Estimated by a model fitted to DFT

According to surrogate HSE06, a complex of calcium in place of one indium atom and potassium replacing an indium atom in bixbyite In2O3 has a binding energy of the complex formed via Ca_In(-1) + K_In(-1) → Ca_In–K_In(-2) of 0.05 eV.
According to ML-predicted HSE06, a nitrogen interstitial beside a hydrogen atom at an interstitial site in bulk 2H-MoS2 has a Fermi-level-dependent binding energy at mid-gap of 2.1 eV.
According to ML-estimated HSE06, the nearest-neighbour configuration of a single Nb atom replacing Hf and one Ta atom in place of a host Hf atom in monoclinic HfO2 (remark: shallow levels aren't counted) has a -1/-2 level, VBM-referenced of 5.38 eV.
According to surrogate r2SCAN, I hopping via vacancies in HfSiO4 (space group I41/amd) (zircon-type, on O's site, paired with a vacancy of O, charge +1) has a migration barrier of 4.41 eV.
According to ML-HSE06, O on the N sublattice paired with In substituting for Al at nearest-neighbour distance in wurtzite AlN (space group P63mc) has an energy gain upon In_Al(0) + O_N(-1) → In_Al–O_N(-1) of 1.22 eV.
At the estimated HSE06 level, Li substituting for In as a nearest neighbour of B occupying one Ga site in crystalline InGaZnO4, with Ga and Zn ordered in rows (remark: shallow levels aren't counted) shows a transition level above valence band (+2/+1) of 0.14 eV.
At the estimated r2SCAN level, iodine migration by the interstitial mechanism in SrTiO3 (space group I4/mcm) (tetragonal, charge +1) shows a diffusion barrier of 1.28 eV.
At the ML-estimated HSE06 level, the Fe_i-Fe_i complex in diamond cubic Si (space group Fd-3m) (remark: shallow levels aren't counted) shows an energy of the +1/0 transition above the valence band top of 0.73 eV.
According to surrogate HSE06, the first-neighbour pair formed by the O interstitial and the Cu interstitial in alpha-Al2O3 (space group R-3c) has a binding energy of the pair in charge state 0 of 1.54 eV.
According to ML-predicted r2SCAN, interstitial As atoms carrying total charge 0 in Si2N2O (space group Cmc21) (orthorhombic) has an activation energy for migration of 0.66 eV.
According to surrogate HSE06, the nearest-neighbour configuration of a single Ta atom replacing B and the Sc_B substitutional defect in cubic BAs (space group F-43m) (remark: shallow levels aren't counted) has a (+1/0) level measured from the valence band maximum of 1.28 eV.
At the ML-predicted HSE06 level, a single C atom replacing Si in the first coordination shell of a single N interstitial in zircon (ZrSiO4) (remark: shallow levels aren't counted) shows a transition level above valence band (+3/+2) of 0.97 eV.
According to surrogate HSE06, the Ti_Ga-V_As complex in zinc-blende GaAs (remark: shallow levels aren't counted) has a CBM-referenced depth of ε(-1/-2) of 0.04 eV.
According to ML-predicted HSE06, an extra F atom between lattice sites as a nearest neighbour of the Li interstitial in wurtzite GaN has a binding energy when E_F lies at mid-gap of 0.91 eV.
According to ML-estimated HSE06, the As_Zn-Ga_O complex in wurtzite ZnO has a binding energy (positive if they attract) (As_Zn(+2) + Ga_O(-1) → As_Zn–Ga_O(+1)) of 2.36 eV.
At the ML-estimated HSE06 level, a single O vacancy and one Fe atom in an interstitial position side by side in alpha-quartz SiO2 (space group P3221) shows an energy released by the reaction v_O(0) + Fe_i(-1) → v_O–Fe_i(-1) of 1.2 eV.
According to ML-predicted HSE06, B on C's site next to interstitial N in 4H-SiC (space group P63mc) (remark: shallow levels aren't counted) has a CBM-referenced depth of ε(+1/0) of 1.82 eV.
According to ML-predicted HSE06, the V_Ti-Na_i pair in rutile (TiO2) has a binding energy (positive if they attract) (v_Ti(0) + Na_i(+1) → v_Ti–Na_i(+1)) of 0.63 eV.
At the surrogate r2SCAN level, Zn on N moving with a neighbouring V_N in TiN (space group Fm-3m) (rock-salt) shows a diffusion barrier of 3.5 eV.
According to ML-estimated r2SCAN, the Ru interstitial, q = 0 in garnet Y3Al5O12 has a long-range migration barrier of 1 eV.
At the ML-r2SCAN level, Be migration by the interstitial mechanism in CaF2 (space group Fm-3m) (fluorite-type, charge +2) shows an activation energy for migration of 0.97 eV.
According to estimated HSE06, diffusing H interstitials, q = -1 in InGaAs2 (ordered zinc-blende) has a long-range migration barrier of 0.76 eV.
According to estimated r2SCAN, migration of interstitial Br in LiTaO3 (space group R3c) (rhombohedral, charge +1) has a migration barrier of 1 eV.
At the ML-HSE06 level, Au on Ge's site next to Ga on Ge's site in SiGe, ordered as zinc blende (the real alloy is random) shows a binding energy (positive if they attract) (Au_Ge(-1) + Ga_Ge(-1) → Au_Ge–Ga_Ge(-2)) of -0.09 eV.
According to estimated r2SCAN, substitutional Pd on the Ti sublattice diffusing with a Ti vacancy in TiC (rock-salt) has a hopping barrier for long-range diffusion of 4.85 eV.
At the ML-HSE06 level, Sb in interstitial configuration in charge state +1 in Si3N4 (space group P63/m) (β-phase) shows a migration barrier of 0.1 eV.
According to ML-estimated HSE06, the Be_i-N_i complex in wurtzite BeO (remark: shallow levels aren't counted) has a +2/+1 thermodynamic level (from VBM) of 1.28 eV.
According to ML-HSE06, Mo on Al's site next to O on Al's site in rhombohedral LaAlO3 (space group R-3c) has a reaction energy gain for Mo_Al(-1) + O_Al(-3) → Mo_Al–O_Al(-4) of 0.58 eV.
According to surrogate HSE06, the first-neighbour pair formed by C at a site normally held by N and the Ga-on-N substitution in cubic BN has a complex binding energy, C_N(-1) + Ga_N(-2) → C_N–Ga_N(-3) of -1.27 eV.
At the ML-estimated HSE06 level, a nearest-neighbor pair of Sr in place of one Hf atom and Si substituting for O in HfZrO4 (space group Pc) (an ordered alloy) (remark: shallow levels aren't counted) shows a -3/-4 ionization level above the VBM of 4.03 eV.
At the ML-predicted HSE06 level, substitutional Al on the Sn site and Si at a site normally held by Sn side by side in alpha-SnO (space group P4/nmm) (remark: shallow levels aren't counted) shows a ε(+1/0) referenced to the valence band edge of 0.32 eV.
According to ML-predicted HSE06, a nearest-neighbor pair of P replacing a Zn atom and Ag substituting for Zn in zinc-blende ZnSe (space group F-43m) has a neutral-state association energy of 2 eV.